# Estimates from a network trained on simulations (not calculations)

When ZnMnLaS₄ (Imma) is calculated with ML-r2SCAN (remark: without LO-TO splitting), the highest optical phonon frequency at Γ is 345 cm⁻¹.
When F4̄3m GaAs(111)A with a Cc Cu₂GeSe₃(010) overlayer, lattice match 2 is calculated with ML-r2SCAN+rVV10 with HSE06 band edges, the valence-band edge of Cu₂GeSe₃ above that of GaAs is 0.14 eV.
We ran ML-r2SCAN with hybrid band edges on amorphous Zn0.9Ta0.1O0.7N0.3 on Ge (remark: a learned potential made the glass; this method failed a lab check) and found that its conduction-edge offset (Zn₀.₉Ta₀.₁O₀.₇N₀.₃ relative to Ge) is 0.31 eV.
We ran ML-r2SCAN+rVV10 on CuPd(110) on ZrSi(111) (FeB structure) (remark: this method failed a lab check) and found that its reversible work per unit area to separate the interface into two free surfaces is 3.58 J m-2.
When TiV₂Au (P4₂/mmc) is calculated with ML-r2SCAN, the predicted energy band gap is 0.00 eV.
When a hydrogen interstitial in LaSe₂ (lanthanum diselenide) (P2₁/c) is calculated with ML-HSE06 (remark: further charges may be stable), the transition level ε(0/+1) measured from the VBM is 0.65 eV.
When ZnScLaS₄ (I4̄) is calculated with ML-r2SCAN, quasi-harmonic to first order, the mean linear thermal expansion coefficient at room temperature from r2SCAN is 9.6 ×10⁻⁶ K⁻¹.
We ran ML-r2SCAN on La₂Y₃AgSi₄ (P4̄m2) and found that its heat of formation is -0.69 eV atom⁻¹.
When the β-Al₀.₂₅In₀.₅Ga₁.₂₅O₃/β-(AlₓGa₁₋ₓ)₂O₃ (x = 0.125) interface, strained to β-Ga₂O₃ (001) is calculated with an ML model of a dielectric-dependent hybrid + spin-orbit coupling (remark: this method failed a lab check), the conduction-band edge of β-Al₀.₂₅Ga₁.₇₅O₃ above that of β-Al₀.₂₅In₀.₅Ga₁.₂₅O₃ is 0.39 eV.
We ran ML-HSE06 on barium replacing potassium in K₂LiAlH₆ (R3̄m) (remark: further charges may be stable) and found that its transition level ε(0/+1) measured from the VBM is 3.67 eV.
We ran ML-PBEsol on Zr₅Si₂P₂ (Cmce) and found that its elastic shear modulus is 73 GPa.
When PtCOCl₂ (P4₂/m) is calculated with ML-r2SCAN+rVV10, the CBM effective mass is 3.9 m_e.
When EuBO₃ (europium borate) (R3̄c) is calculated with ML-r2SCAN, the r2SCAN-BTE orientationally averaged lattice thermal conductivity at room temperature in the isotopically pure limit is 3.8 W m-1 K-1.
We ran ML-r2SCAN+rVV10 on melt-quenched amorphous Se₀.₅₈Sb₀.₂₉Ge₀.₁₃ (remark: a learned potential made the glass) and found that its E is 19.0 GPa.
We ran ML-r2SCAN+rVV10 on Ca(111) in contact with TaN(101̄1) (ε-TaN type) (remark: this method failed a lab check) and found that its reversible work per unit area to separate the interface into two free surfaces is 2.31 J m-2.
When Y4SiSe2S (P2/m) is calculated with ML-r2SCAN, the ω_p is 4.12 eV.